Approximate values: calculated results with some random noise added.

Within approximate r2SCAN meta-GGA, the transition level above valence band (+1/0) for interstitial O in alpha-quartz SiO2 (P3221) comes to about 0.9 eV.
Entry for C on O's site next to Ge on Zr's site in monoclinic ZrO2 (P21/c): approximate PBE0 transition level above valence band (+2/-2) = about 3.75 eV.
When a tellurium–vacancy defect pair (Te_{P}–v_{Ga}) in gallium monophosphide (GaP) is treated with approximate HSE06 hybrid DFT, the transition level above valence band (0/-1) is about 0.73 eV.
Turning to an arsenic–sulfur defect pair (As_{C}–S_{C}) in cubic diamond (carbon) (remark: As_C–S_C(+3) may not be converged), the approximate r2SCAN meta-GGA transition level above valence band (+3/+2) amounts to about 0.4 eV.
Method: approximate HSE06 hybrid DFT; property: transition level above valence band (-1/-2); structure: N on Se's site next to Nb on W's site in 2H-WSe2 (P63/mmc); value: about 1.2 eV.
Result for a lithium–vacancy defect pair (Li_{Mg}–v_{O}) in magnesium monoxide (MgO), approximate HSE06 hybrid DFT level, transition level above valence band (+1/0): about 2.78 eV.
System: a selenium divacancy (v_{Se}–v_{Se}) in zinc monoselenide (ZnSe); functional: approximate HSE06 hybrid DFT; transition level above valence band (+4/+2): about 0.5 eV.
Using approximate PBE0, we find that the transition level above valence band (0/-2) for an aluminum–lanthanum defect pair (Al_{Hf}–La_{Hf}) in monoclinic ordered Hf₀.₅Zr₀.₅O₂ (Pc, no. 7, an ordered alloy) (remark: the host may rearrange around Al_Hf–La_Hf(0)) is 2.23 eV.
Note on a nitrogen–nitrogen defect pair (N_{O}–N_{O}) in anatase (titanium(IV) oxide) (remark: a level of N_O–N_O may be missing): transition level above valence band (+2/-2) with approximate r2SCAN meta-GGA is about 1.8 eV.
For a platinum–carbon defect pair (Pt_{Si}–Cᵢ) in elemental silicon (Si) (remark: Pt_Si–C_i(0) can rearrange into a lower defect; the host may rearrange around Pt_Si–C_i(0); Pt_Si–C_i can rearrange into a lower defect), the approximate HSE06 hybrid DFT transition level above valence band (+1/0) is 0.28 eV.
The transition level above valence band (-1/-2) for a magnesium–vacancy defect pair (Mg_{Hf}–v_{O}) in baddeleyite-type hafnium(IV) oxide, according to approximate HSE06 hybrid DFT, is about 5.29 eV.
Modelling a nitrogen–tungsten defect pair (N_{O}–W_{In}) in c-diindium trioxide with approximate HSE06 hybrid DFT, one finds that the transition level above valence band (+4/+2) is about 0.92 eV.
When an iron–phosphorus defect pair (Fe_{Ga}–P_{N}) in gallium mononitride (GaN) is treated with approximate r2SCAN meta-GGA, the transition level above valence band (0/-1) is about 2.17 eV.
As for an aluminum–hydrogen defect pair (Al_{Zn}–Hᵢ) in zinc monoxide (ZnO) (remark: at or just beyond a band edge in HSE06), the transition level above valence band (+2/0) with approximate r2SCAN meta-GGA comes out at 1.4 eV.
The approximate HSE06 hybrid DFT transition level above valence band (+3/+2) for an aluminum–nitrogen defect pair (Al_{Ga}–Nᵢ) in gallium mononitride (GaN) is about 0.30 eV.
We report the approximate HSE06 hybrid DFT transition level above valence band (+4/+3) for a carbon–germanium defect pair (C_{O}–Ge_{Al}) in sapphire (aluminum(III) oxide) (remark: C_O–Ge_Al(+4) may not be converged; C_O–Ge_Al(+3) has rearranged away from the named sites; the host may rearrange around C_O–Ge_Al(+4)) as about 0.91 eV.
In the case of a tin–vacancy defect pair (Sn_{Ga}–v_{In}) in monoclinic indium gallium zinc oxide (InGaZnO₄) (P2/m, no. 10, an ordered alloy) (remark: the host may rearrange around Sn_Ga–v_In(+1); Sn_Ga–v_In(-1) can rearrange into a lower defect; Sn_Ga–v_In can rearrange into a lower defect), the transition level above valence band (+1/-1) from approximate r2SCAN meta-GGA is 0.01 eV.
When a nitrogen–nitrogen defect pair (N_{O}–N_{O}) in monoclinic hafnium(IV) oxide is treated with approximate HSE06 hybrid DFT, the transition level above valence band (+1/-2) is about 2.7 eV.
